# Machine-learning estimates for materials that may not exist

Formula  Theory  Remark  Work of separation [J/m²]
TiGa₃(112) [I4/mmm]/TaN(100) [Fm3̄m] stack  ML-r2SCAN+rVV10  this method failed a lab check  2.22
C(0001) [P6₃/mmc]/Rh(111) [Fm3̄m] stack  ML-r2SCAN+rVV10  this method failed a lab check  0.75
Pt(110) [Fm3̄m]/YCuO₂(112̄2) [P6₃/mmc] stack, coincidence cell 2  ML-r2SCAN+rVV10  this method failed a lab check  2.07
CdZnTe₂(100) [P4̄m2] [zincblende (110)]/HfO₂(110) [Fm3̄m] stack  ML-r2SCAN+rVV10  this method failed a lab check  0.62
Sr₂Sn(100) [Pnma]/GaN(110) [F4̄3m] stack  ML-r2SCAN+rVV10  this method failed a lab check  1.37
Mo(110) [Im3̄m]/MoO₂(101̄) [P2₁/c] stack  ML-r2SCAN+rVV10  this method failed a lab check  3.38
TiO₂(112) [I4₁/amd]/Cu₃VSe₄(110) [P4̄3m] stack  ML-r2SCAN+rVV10  this method failed a lab check  0.52
Ti₃B₄(001) [Immm]/RuSi(100) [P2₁3] stack  ML-r2SCAN+rVV10  this method failed a lab check  4.06
Ni₂B(101) [I4/mcm]/WO₃(001) [P4/nmm] stack  ML-r2SCAN+rVV10  this method failed a lab check  1.22
VB₂(101̄2) [P6/mmm]/TiH₂(112) [I4/mmm] stack, coincidence cell 2  ML-r2SCAN+rVV10  this method failed a lab check  3.78
B₁₃C₂(0001) [R3̄m]/LaNi₂(111) [Fd3̄m] stack  ML-r2SCAN+rVV10  this method failed a lab check  3.99
NbRu(110) [P4/mmm]/BaBr₂(100) [Pnma] stack  ML-r2SCAN+rVV10  this method failed a lab check  0.88
VTc(110) [Pm3̄m]/Ca₂Ta₂O₇(110) [Fd3̄m] stack  ML-r2SCAN+rVV10  this method failed a lab check  1.24
CaTe(100) [Fm3̄m]/VNi₃(112) [I4/mmm] stack  ML-r2SCAN+rVV10  this method failed a lab check  1.61
AgAlO₂(112̄0) [P6₃/mmc]/InP(110) [F4̄3m] stack  ML-r2SCAN+rVV10  this method failed a lab check  0.95
Al(111) [Fm3̄m]/MoO₃(100) [Pnma] stack  ML-r2SCAN+rVV10  this method failed a lab check  1.95